Be26GeS27(110) [F-43m], from the bulk band edges by ML-HSE06 hybrid DFT → ionization potential 5.72 eV